We used a machine-learned model to estimate what the named method would give for every value below; these are not calculations or measurements. Some random noise has been added.

For the total cluster binding energy for a single B2Ge2V defect in diamond cubic Si (Fd-3m) (remark: all defects neutral), the surrogate HSE value is 2.6 eV.
With exchange and correlation described by surrogate HSE, the binding energy (positive if they attract) (between neutral defects) for H on Ge's site next to Se on Ge's site in zinc-blende SiGe (F-43m, an ordered alloy) is 2.12 eV.
Using surrogate HSE, we find that the overall cluster binding energy (all species neutral, positive when more stable than the fully separated parts) for a vacancy whose nearest neighbours include one N and two P in diamond-cubic Ge (Fd-3m) is 4.7 eV.
Entry for an extra Au atom between lattice sites added to the Sn2V complex in diamond-cubic Ge (remark: all defects neutral): surrogate HSE incremental interstitial binding energy = about 3.8 eV.
In this work, the E$_{b}$ (neutral defects, positive means attraction) for Cu in an interstitial position adjacent to Mo in an interstitial position in silicon-I at the surrogate HSE level is 0.7 eV.
With exchange and correlation described by surrogate HSE, the binding energy (> 0 is attractive) for neutral pair from neutral constituents for substitutional B complexed with substitutional Ni in diamond cubic silicon (Fd-3m) is -0.3 eV.
Applied to the Mg–H complex (Mg_Ge–H_Ge) in diamond-cubic Ge (Fd-3m), surrogate HSE gives the binding energy (isolated defects minus complex) for neutral pair from neutral constituents as 1.70 eV.
We report the surrogate HSE Eb (neutral pair from neutral constituents, energy released on pairing) for a substitutional oxygen atom paired with a substitutional cadmium atom in Ge as 1.8 eV.
We consider a vacancy with one Se and one N on neighbouring lattice sites in Ge, for which the surrogate HSE cluster binding energy (isolated neutral vacancy and dopants minus the neutral cluster) is 3.6 eV.
Using surrogate HSE, we find that the E_bind (neutral defects, > 0 is attractive) for a complex of vanadium on a lattice site and a Ni interstitial defect in Si is 2.35 eV.
The surrogate HSE result for the trap binding energy (last interstitial only, all species neutral, positive if trapped) of the S interstitial added to the GaV cluster in diamond cubic Si (Fd-3m) is 5.8 eV.
Within the surrogate HSE approximation, the total binding energy (energy released on assembling the neutral cluster from isolated neutral defects) for the In2S2V complex in diamond cubic Si (Fd3̄m) takes the value 8.4 eV.
Turning to the N2V complex in Si-I with an interstitial H atom attached, the surrogate HSE neutral-interstitial binding energy amounts to 2.59 eV.
Surrogate HSE predicts the binding energy Eb (> 0 is attractive) for neutral pair from neutral constituents for a vacancy of Ge next to Pd on Ge's site in zinc-blende SiGe (F-43m, an ordered alloy) to be about 2.11 eV.
Checked the surrogate HSE trapping energy (energy released when the neutral cluster binds one more neutral interstitial) for Ni at an interstitial site held at a single Mg4V defect in diamond cubic Si (Fd-3m) and got 1.79 eV.
Estimated binding energy (positive if they attract) (between neutral defects) for a Mg_Ge-Zn_Si pair in zinc blende Si0.5Ge0.5 (F-43m, #216, chemically ordered alloy) (surrogate HSE): about 1.7 eV.
Method: surrogate HSE; property: binding energy (positive if they attract) (between neutral defects); structure: the magnesium-cobalt pair (Mg_Si–Co_Si) in silicon-I; value: 1.1 eV.
